Predictions of a model fitted to DFT for materials that may not exist:

## ScV3O9 (C222_1, No. 20)
ML-HSE06 results
estimated energy band gap: 3.90 eV

## CaTiN2 (Pnma, No. 62)
ML-HSE06 results
estimated energy band gap: 1.85 eV